These calculated values have been blurred a little, so none is exact

anatase titanium dioxide (I41/amd), F hopping between interstitial positions, q = -1
functional: approximate r²SCAN
three-dimensional migration energy: 0.09 eV

rutile germanium dioxide (P42/mnm), Al hopping between interstitial positions, q = +3
functional: approximate r²SCAN
migration energy barrier along the [0 0 1] direction: 0.46 eV

zinc-blende ZnS (F-43m), Mo hopping between interstitial positions, q = +3, unpaired electrons: 3
functional: approximate HSE06
three-dimensional migration energy: 1.11 eV